Nb4Pd2SN (P-3m1)
functional: ML-DFT (r2SCAN)
estimated VBM–CBM gap: 0.00 eV

hexagonal Zn(0001)/orthorhombic Cu2ZnSiS4(010) interface
functional: ML-r2SCAN+rVV10
remark: this method failed a lab check
interface separation energy: 0.52 J m-2

BaAlTaO5 (C2/c)
functional: ML-DFT (r2SCAN)
remark: without LO-TO splitting
maximum zone-center phonon frequency (no LO-TO splitting): 920 cm-1

SrAl4In2As6P7 (P-1), (011) surface
functional: ML-RPBE
adsorption energy of atomic hydrogen at the GGA-RPBE level: -0.39 eV

(103)-oriented Au7 V2 Zn1 surface (I4/mmm)
functional: ML-DFT (r2SCAN)
E_vac − E_F: 4.62 eV

Ge2 Si2 Tc3 Ti2 (I-4m2)
functional: ML-DFT (r2SCAN)
enthalpy of formation: -0.55 eV atom⁻¹

Mo1 Re7 W1 Zr4 (Cmcm)
functional: ML-DFT (r2SCAN)
estimated VBM–CBM gap: 0.00 eV

C16H13ClO2 (P1)
functional: ML-r2SCAN+rVV10
effective mass of electrons: 7.2 mₑ

TaPt2/β-Ga2O3(001)
functional: ML-DFT (r2SCAN)
energy per unit interface area: 1.47 J m-2

Ir5 V3 (Amm2)
functional: ML-DFT (r2SCAN)
ρ(300 K): 36.5 μΩ·cm

C7H9CoNO7 (P-1)
functional: ML-r2SCAN and HSE06
static relative permittivity: 4.68

Fe1 Ho1 O5 Pb1 Rh1 (Cmc21)
functional: ML-r2SCAN+U+rVV10
remark: 4f levels left out
estimated VBM–CBM gap: 1.10 eV